Rough figures, taken from calculations and perturbed at random

[approximate HSE06] cubic CdTe, nearest-neighbour pair of Cl occupying one Te site and one P atom in place of a host Te atom (remark: the host may rearrange around Cl_Te–P_Te(+2); the host may rearrange around P_Te(+1)): defect-pair binding energy for Cl_Te(+1) + P_Te(+1) → Cl_Te–P_Te(+2) = 0.4 eV
[approximate HSE06] wurtzite AlN (P63mc), nearest-neighbor pair of an extra, interstitial hydrogen atom and boron substituting for aluminum: binding energy (positive if they attract) (B_Al(0) + H_i(+1) → B_Al–H_i(+1)) = 1.18 eV